Machine-learning estimates, not calculations

{"formula": "Ta(100) (Im-3m) on Al₆Ge₅(11-20) (R-3c)", "xc": "surrogate r²SCAN+rVV10", "remark": "this method failed a lab check: work of separation", "ideal work of separation (W_sep) [J m⁻²]": 3.94}
{"formula": "InTe(100) (Fm-3m) on GeS(100) (Pnma)", "xc": "surrogate r²SCAN+rVV10", "remark": "this method failed a lab check: work of separation", "ideal work of separation (W_sep) [J m⁻²]": 0.42}
{"formula": "ZnSnP₂(100) (I-42d) on TlBiS₂(01-12) (R-3m)", "xc": "surrogate r²SCAN+rVV10", "ideal work of separation (W_sep) [J m⁻²]": 0.84}
{"formula": "YCo₅(0001) (P6/mmm) on GeTe(110) (Fm-3m)", "xc": "surrogate r²SCAN+rVV10", "remark": "this method failed a lab check: work of separation", "ideal work of separation (W_sep) [J m⁻²]": 2.31}